Machine-learning estimates, not calculations

P63/mcm Y5Si3(10-10) on Fm-3m Ni(111) was studied in ML-estimated r²SCAN+rVV10, where its work of separation equals 3.8 J/m2.
a P4/mbm YB4(100)/P6_3/mmc ScTe(10-10) stack was studied in ML-estimated r²SCAN+rVV10, where its work of separation equals 1.1 J/m2.
Within ML-estimated r²SCAN+rVV10, a P6_3/mmc SrIn2P2(0001)/P-3m1 MgO2H2(0001) stack is found to have a work of separation of 0.3 J/m2.
Within ML-estimated r²SCAN+rVV10, a P6_3/mmc Zn(10-10)/I4/m Nb4N5(100) stack is found to have a work of separation of 1.6 J/m2.
a P6_3/mmc MoSe2(0001)/P2_1/c XeF4(10-2) stack was studied in ML-estimated r²SCAN+rVV10, where its work of separation equals 0.3 J/m2.
Within ML-estimated r²SCAN+rVV10, a P6_3/mmc PdTe(10-10)/Pm-3m ScF3(110) stack (remark: this method failed a lab check: work of separation) is found to have a work of separation of 0.3 J/m2.
Within ML-estimated r²SCAN+rVV10, a P4/mmm NbIr(101)/F-43m CdSe(111)A stack (remark: this method failed a lab check: work of separation) is found to have a work of separation of 1.8 J/m2.
Within ML-estimated r²SCAN+rVV10, a P4/mmm PdHg(101)/P4/mbm Hf3Si2(110) stack is found to have a work of separation of 3.5 J/m2.
Fm-3m Ag(110) on Im-3m Fe(110) was studied in ML-estimated r²SCAN+rVV10, where its work of separation equals 2.7 J/m2.
a P-3m1 Ni2In3(10-10)/Cmcm YGe(001) stack was studied in ML-estimated r²SCAN+rVV10, where its work of separation equals 2.2 J/m2.
a Pm-3m ScPt(111)/Fd-3m Bi2Ru2O7(111) stack was studied in ML-estimated r²SCAN+rVV10, where its work of separation equals 3.5 J/m2.
a Cmcm Pd3Te2(010)/F-43m TiNiSn(110) stack was studied in ML-estimated r²SCAN+rVV10 (remark: this method failed a lab check: work of separation), where its work of separation equals 2.5 J/m2.
a P6/mmm TaB2(0001)/Pm-3n V3Si(110) stack was studied in ML-estimated r²SCAN+rVV10, where its work of separation equals 5.7 J/m2.
Within ML-estimated r²SCAN+rVV10, a P6_3/mmc Ru(10-10)/R-3m RbLaS2(10-11) stack (remark: this method failed a lab check: work of separation) is found to have a work of separation of 1.6 J/m2.
Within ML-estimated r²SCAN+rVV10, a Pnma LaRhO3(001)/R-3m RbLaO2(10-14) stack is found to have a work of separation of 1 J/m2.
an I4/mmm RbAgO(101)/C2/c BiO2(100) stack was studied in ML-estimated r²SCAN+rVV10, where its work of separation equals 0.9 J/m2.
Within ML-estimated r²SCAN+rVV10, a P6_3/mmc Ta2GaC(0001)/C2/m SrBi2O4(100) stack (remark: this method failed a lab check: work of separation) is found to have a work of separation of 1.4 J/m2.
an I4/mcm Mo2B(211)/F-43m NiMnSb(100) stack was studied in ML-estimated r²SCAN+rVV10, where its work of separation equals 3.7 J/m2.
an Im-3m Cr(110)/I4/mmm KrF2(101) stack was studied in ML-estimated r²SCAN+rVV10 (remark: this method failed a lab check: work of separation), where its work of separation equals 9.3 J/m2.
Within ML-estimated r²SCAN+rVV10, Pnma PtSi(100) on Cmce CoGe2(110) is found to have a work of separation of 3.3 J/m2.
a F-43m LiZnN(110)/P-62m NaO(10-10) stack was studied in ML-estimated r²SCAN+rVV10, where its work of separation equals 1.4 J/m2.
a Fm-3m Rb2O(111)/Fm-3m Li2O(111) stack was studied in ML-estimated r²SCAN+rVV10, where its work of separation equals 0.2 J/m2.
Within ML-estimated r²SCAN+rVV10, a Pm-3n Mo3Ga(110)/P-62m TaN(11-20) stack is found to have a work of separation of 3.6 J/m2.
Within ML-estimated r²SCAN+rVV10, Sr(111) on SrF2(110) (fluorite structure) (remark: this method failed a lab check: a work of adhesion's change between two substrates) is found to have a work of separation of 0.5 J/m2.